Surrogate-model predictions

When the TiSi(001)/Ni(110) interface is calculated with ML-r2SCAN+rVV10, the separation work is 4.11 J m-2.

We ran ML-r2SCAN+rVV10 on the Mo3B2(110)/TiN(100) interface and found that its separation work is 3.45 J m-2.